Surrogate-model predictions

When MoO3 (100) on top of MgIn2S4 (100) is calculated with surrogate r2SCAN+rVV10, the work of separation is 0.17 J/m^2.
We ran surrogate r2SCAN+rVV10 on PbO (001) covered by Al3Sc (111) (remark: this method failed a lab check: a work of adhesion's change between two substrates) and found that its work of separation is 0.52 J/m^2.
When P4/mmm MnPd(001) on Fd-3m ZnCr2O4(100) is calculated with surrogate r2SCAN+rVV10 (remark: this method failed a lab check: work of separation), the work of separation is 2.77 J/m^2.
We ran surrogate r2SCAN+rVV10 on Fm-3m NdSe(100) on Pnma Ni2Ge(100) and found that its work of separation is 2 J/m^2.
We ran surrogate r2SCAN+rVV10 on YZn (110) on top of Cu2CdSnTe4 (101) (remark: this method failed a lab check: work of separation) and found that its work of separation is 2.13 J/m^2.
We ran surrogate r2SCAN+rVV10 on YIr2 (111) on top of ThIr5 (11-21) and found that its work of separation is 4.3 J/m^2.
When YSb (100) on top of Zr2Si (101) is calculated with surrogate r2SCAN+rVV10, the work of separation is 1.82 J/m^2.
We ran surrogate r2SCAN+rVV10 on P212121 BeO2H2(001) on Cmce Ba2PdF6(100) and found that its work of separation is 1.61 J/m^2.